Compound & Space group & Functional & Reflectance (650 nm) [%] \\
\hline
Ca-Mg-Zn compound Ca₅MgZn₄ & P4/mmm & ML-r2SCAN & 57 \\
Pt-Ti-Mn-In compound PtTiMnIn & P4mm & ML-r2SCAN & 54 \\
barium iridium tin antimonide (Ba₂Ir₄Sn₃Sb) & P4̄m2 & ML-r2SCAN & 56 \\
Rh2Nb3W & Cmmm & ML-r2SCAN & 66 \\
LaMg3Ga7Ag4 & P63/m & ML-r2SCAN & 71 \\
Ta-Ir-In compound Ta₂Ir₉In & P4/mmm & ML-r2SCAN & 54 \\
La-Mg-Rh-Al compound LaMg₂Rh₄Al & R3̄m & ML-r2SCAN & 58 \\
Th2Pd & I4/mcm & ML-r2SCAN & 73 \\